Estimates, from a fitted model

# ML-estimated lattice parameter a [Å]; ML-estimated total thermal conductivity [W m⁻¹ K⁻¹]; ML-estimated formation enthalpy per atom [eV/atom]; ML-estimated melting point [K]
CoTeAs (P4/nmm), 6.28, 7.7, -0.31, 1298
FeH₄NBr₄ (I4₁/a), 7.7, 1.3, -0.59, 485
CuV3 (P42/mnm), 4.79, 10, 0.00, 1528
CeAl2Pt5 (I4/mmm), 4.11, 18, -1.0, 1759
Mn3Hg (Pm-3m), 4.28, 10, 0.00, 1282
Y3P4Ag3 (I-43d), 7.7, 2.3, -1.0, 1697
PrTaGe₃ (P6₃/mmc), 6.8, 6.2, -0.64, 1704
RbIn₁₃ (Fm-3c), 11.5, 19, -0.08, 473